Estimated by a model fitted to DFT

1. SiC (P63mc), Be_i(0), 4H: estimated r2SCAN migration barrier 1.76 eV
2. silicon, Ni in interstitial configuration, q = +2: surrogate r2SCAN activation energy for migration 0.54 eV
3. C, Cl(i) in charge state 0, diamond-cubic: surrogate HSE06 migration barrier 1.79 eV
4. bixbyite Y2O3, interstitial Mn with charge +4: ML-predicted r2SCAN hopping barrier for long-range diffusion 1.63 eV
5. monoclinic HfO2, Pd_i carrying total charge +1: surrogate HSE06 activation energy for migration 2.87 eV
6. ZnSe, P substituting Zn and migrating via a Zn vacancy, q = -2, zinc-blende: surrogate r2SCAN migration barrier 1.93 eV
7. tetragonal ZrO2, -5 state of vacancy-mediated Sc_Zr (V_Zr partner): estimated r2SCAN hopping barrier for long-range diffusion 2.98 eV
8. In2O3 (Ia-3), interstitial C diffusion, bixbyite, charge 0: ML-estimated r2SCAN diffusion barrier 2.07 eV
9. rhombohedral LaAlO3, interstitial Cr atom in the +3 charge state: ML-predicted r2SCAN migration barrier 2.31 eV
10. Mo, S_Mo–V_Mo complex, bcc: ML-estimated r2SCAN migration barrier 1.42 eV
11. AlN, Mo(i)^+1, wurtzite: estimated HSE06 long-range migration barrier 1.92 eV
12. WSe2 (P63/mmc), Pt in interstitial configuration [+2], bulk 2H: estimated HSE06 migration barrier 1.26 eV
13. GeO2 (P3121), interstitially diffusing Cd with charge +2, α-quartz: ML-estimated HSE06 energy barrier for diffusion (excluding formation) 0.26 eV
14. MgO (Fm-3m), P interstitial in charge state +1, rock-salt: ML-predicted r2SCAN migration barrier 1.49 eV
15. SrTiO3, As(i)^-1, tetragonal: estimated r2SCAN migration barrier 1.12 eV
16. ZrSiO4 (I41/amd), As migration by the vacancy mechanism, zircon-type, on O's site, paired with a vacancy of O, charge +1: estimated r2SCAN migration barrier 2.7 eV
17. zinc-blende ZnTe, mobile interstitial As carrying total charge +1: ML-HSE06 migration barrier 0.52 eV
18. GaSb (F-43m), mobile interstitial Ta in charge state 0, zinc-blende: estimated r2SCAN energy barrier for diffusion (excluding formation) 1.37 eV
19. Al2O3, Cr_i carrying total charge +2, corundum: surrogate HSE06 hopping barrier for long-range diffusion 3.75 eV
20. bixbyite Sc2O3, Ge on interstitial sites with charge +2: ML-estimated HSE06 migration energy 1.64 eV
21. zinc-blende CdTe, 0 state of Sn in interstitial configuration: surrogate r2SCAN rate-limiting migration barrier 0.65 eV
22. Ga2O3 (C2/m), 0 state of mobile interstitial Ge, β-phase: estimated r2SCAN energy barrier for diffusion (excluding formation) 0.61 eV
23. GaAs (F-43m), W migration by the interstitial mechanism, zinc-blende, charge +2: ML-r2SCAN diffusion barrier 1.32 eV
24. WS2 (P63/mmc), Be_int with charge +2, bulk 2H: ML-predicted HSE06 activation energy for migration 0.67 eV
25. La2O3 (P-3m1), Cl atom at an interstitial site, q = +1, hexagonal: ML-predicted r2SCAN rate-limiting migration barrier 1.08 eV
26. ZnS (F-43m), interstitial hafnium diffusion, zinc-blende, charge +2: ML-r2SCAN migration energy 1.41 eV
27. zinc-blende AlAs, As-site Se with an adjacent As vacancy in charge state +2: surrogate r2SCAN diffusion barrier 2.52 eV
28. ZnO, Ag on interstitial sites in charge state +2, wurtzite: ML-r2SCAN migration enthalpy 0.58 eV
29. Si3N4 (P63/m), +2 state of mobile interstitial Pt, β-phase: surrogate r2SCAN migration energy 0.7 eV
30. wurtzite BeO, mobile interstitial Pd [+2]: surrogate HSE06 diffusion barrier 1.36 eV
31. CaF2, Se_F–V_F complex, q = -2, fluorite-type: ML-r2SCAN migration barrier 2.96 eV
32. fcc Ni, O on the Ni site paired with a Ni vacancy: ML-predicted r2SCAN activation energy for migration 0.94 eV